Estimates for ideal, clean interfaces

P63/mmc Co(10-10) on P4/mmm PdHg(110) by ML-estimated r²SCAN+rVV10 => work of separation 2.6 J/m²
Pm-3m TmTl(100) on Pca21 HfO2(100) by ML-estimated r²SCAN+rVV10 (remark: this method failed a lab check: work of separation) => work of separation 2.9 J/m²
R3c LiNbO3(11-20) on I4/mmm Na2HgO2(001) by ML-estimated r²SCAN+rVV10 => work of separation 0.4 J/m²
I4/mmm Cs2HgO2(101) on P21/m PbTi3O7(001) by ML-estimated r²SCAN+rVV10 => work of separation 0.4 J/m²
Pm-3m BaZrO3(110) on Immm LiC(112) by ML-estimated r²SCAN+rVV10 => work of separation 1.3 J/m²
Cmcm SnSe(010) on I-42m Cu2ZnGeSe4(001) by ML-estimated r²SCAN+rVV10 => work of separation 0.5 J/m²
Pnnm PtGe2(101) on Pnma NiSi(111) by ML-estimated r²SCAN+rVV10 => work of separation 2.6 J/m²
P63/mmc Sm(0001) on Fm-3m PbSe(111) by ML-estimated r²SCAN+rVV10 (remark: this method failed a lab check: work of separation) => work of separation 1.9 J/m²
Pm-3m RuAl(110) on Pm-3m YPt3(111) by ML-estimated r²SCAN+rVV10 => work of separation 3.6 J/m²
R-3m PdCoO2(0001) on P2/c MgWO4(110) by ML-estimated r²SCAN+rVV10 (remark: this method failed a lab check: work of separation) => work of separation 1.6 J/m²
P42/mnm TaO2(110) on Pnma PtGe(011) by ML-estimated r²SCAN+rVV10 => work of separation 1.1 J/m²
P-6m2 TaN(10-11) on R-3m KHoS2(10-14) by ML-estimated r²SCAN+rVV10 (remark: this method failed a lab check: work of separation) => work of separation 2.1 J/m²
Fm-3m Ca(111) on P6/mmm TaB2(0001) by ML-estimated r²SCAN+rVV10 => work of separation 2.9 J/m²
Fm-3m Co2MnSi(110) on P21/m TiS3(10-1) by ML-estimated r²SCAN+rVV10 (remark: this method failed a lab check: work of separation) => work of separation 1.8 J/m²
P4/mbm V3B2(201) on Pm-3m ThRh3(110) by ML-estimated r²SCAN+rVV10 => work of separation 5.3 J/m²
P-6m2 NbN(10-10) on I4/m Ga2Te5(101) by ML-estimated r²SCAN+rVV10 (remark: this method failed a lab check: work of separation) => work of separation 0.4 J/m²